orthorhombic La3Bi2Te6 in Fddd; ML-r²SCAN+rVV10; energy of formation -1.25 eV/atom
orthorhombic TiTaN3 in Pnma, (100) surface plane; an ML model of the study of adsorption in HSE06 (starting from r²SCAN's structures); adsorption energy of OH by HSE06 0.56 eV